Estimates, from a fitted model

# ML-estimated energy gap [eV]; ML-estimated thermal conductivity κ [W/(m K)]; ML-estimated bulk modulus B [gigapascals]
cadmium iron nitride Cd$_{0.4}$Fe$_{0.6}$N$_2$, 1.87 9 90
rubidium samarium cadmium sulfide RbSmCdS$_3$, 3.07 1.3 32
Rb$_3$Bi$_{0.81}$Sb$_{1.19}$Br$_9$, 2.33 0.28 14
CsMgBr3 (cesium magnesium bromide), 6.54 0.57 15
TePOs, 0.88 12 150
Cs0.08Rb0.92GdS2, 3.80 2.0 44
TlAsS$_{0.08}$Se$_{1.92}$, 1.39 0.51 21
CsCl$_{0.6}$F$_{0.4}$, 7.89 0.56 19
titanium copper molybdenum oxide Ti$_2$CuMoO$_7$, 1.27 2.5 140
Cu$_{1.36}$Ag$_{0.7}$Zn$_{1.02}$Sn$_{0.57}$Si$_{0.41}$Se$_4$, 1.33 0.9 60
cesium cadmium tin telluride Cs$_2$CdSn$_3$Te$_8$, 1.18 0.40 15
H6C2WO9, 4.33 1.7 19
copper iron oxide Cu$_{0.99}$Fe$_{0.01}$O, 1.50 6.6 120
Cd$_2$SiGeP$_4$, 2.08 8 80
K6Nb3.52Ta0.48S22, 1.95 1.2 19
monoclinic Na$_3$InP$_2$S$_8$ (P2$_1$/c), 2.78 1.0 23
silver thallium aluminum sulfide AgTl$_{0.5}$Al$_{0.5}$S$_2$, 2.08 0.52 54
AgNdGeS$_4$, 2.61 0.79 49
Cs$_3$Nb$_2$AsSe$_{9.9}$S$_{1.1}$, 1.40 0.52 18
TlZnP$_3$S$_6$, 2.42 1.0 21
Hg0.94Ag0.06F2, 3.88 1.3 80
KZn2AlCl2O3, 6.08 2.5 33
scandium iodide ScI$_3$, 2.76 1.2 14
YBiSbBrO$_4$, 2.19 1.5 73
S$_{0.08}$O$_{0.92}$, 3.75 1.8 7.2
strontium chromium nickel oxide SrCr$_2$NiO$_8$, 1.51 2.8 61
orthorhombic Ca$_2$Y$_{1.84}$Tb$_{0.16}$Cu$_5$O$_{10}$ (Fmmm), 1.47 2.6 120
indium gallium nitride In$_{0.86}$Ga$_{0.14}$N, 1.18 29 140
potassium tin iodide K$_2$SnI$_6$, 1.52 0.48 11
Ag$_2$La$_2$Sb$_2$Se$_9$, 1.13 0.56 46
GeSiSe, 1.04 5.9 36
aluminum indium phosphide Al$_{0.86}$In$_{0.14}$P, 2.43 16 80